{"formula": "Y3AlAg4Se8", "sg": "F-43m", "xc": "ML-HSE06+D3", "ΔHf [eV/atom]": -1.15}
{"formula": "Pd3CuAl2", "sg": "P-3m1", "case": "(11-20)-oriented surface", "xc": "ML-DFT-r2SCAN", "work function φ [eV]": 4.85}